| Compound | Space group | Functional | Effective mass of holes [m_e] |
|---|---|---|---|
| Al1 Ca2 O6 Ta1 | P21/c | ML-r2SCAN | 4 |
| Cs1 S2 Y1 | R-3m | ML-r2SCAN+rVV10 | 1.0 |
| Cu1 Ga5 S8 | C2 | ML-r2SCAN | 1.4 |
| Eu1 F9 In3 Nb1 O6 | P21/c | ML-r2SCAN | 12 |
| LiRaPO4 | P31c | ML-r2SCAN | 3.2 |
| SrVF4 | P31c | ML-r2SCAN+U | 26 |
| Au2 Cu1 Mn1 O6 | C2/c | ML-r2SCAN+U | 4 |
| BaCr2Te4 | P21/m | ML-HSE06 with spin–orbit coupling | 0.4 |
| CaTeO3 | P21/c | ML-r2SCAN | 4 |
| KMn4(AsO4)3 | P-1 | ML-r2SCAN | 12 |
| Sb1 Se3 Y1 | P21/m | ML-r2SCAN+rVV10 | 0.7 |
| Ag1 Ge1 La3 Te7 | P63 | ML-r2SCAN+rVV10 | 0.7 |
| C8H12BrN3O3Pd | P21 | ML-r2SCAN+rVV10 | 11 |
| Al2 Ga14 Ni1 O32 Sr7 | I222 | ML-r2SCAN | 13 |
| Ba9 Bi3 Sb3 Sn2 | C2/m | ML-r2SCAN+rVV10 | 1.2 |
| Br6 Hf1 V1 | R3 | ML-r2SCAN+U+rVV10 | 22 |
| Ba1 Ga1 La1 O4 | Cmcm | ML-r2SCAN | 2.1 |
| C11H21NO7 | P21 | ML-r2SCAN+rVV10 | 12 |
| Li2 Mn1 Nb4 O14 Ti1 | P1 | ML-r2SCAN+U | 16 |
| Cs1 H18 N21 Si8 Zn2 | P21/c | ML-r2SCAN+rVV10 | 6 |
| Al1 Cs3 S3 | P21/c | ML-r2SCAN+rVV10 | 11 |
| ordered GaAs0.8P0.2 | P-4m2 | ML-r2SCAN+rVV10 | 0.4 |
| Ca2 O15 Re3 Sb1 | C2/m | ML-r2SCAN | 11 |
| Ca1 F6 Ni2 | C2/m | ML-r2SCAN | 15 |